Estimated by a model fitted to DFT

compound & theory & remark & W$_{sep}$ [J m-2] \\
\hline
MoSi$_2$(101) [I4/mmm]/Te(10-10) [P3$_1$21] stack & ML-predicted r2SCAN+rVV10 & this method failed a lab check: work of separation & 1.4 \\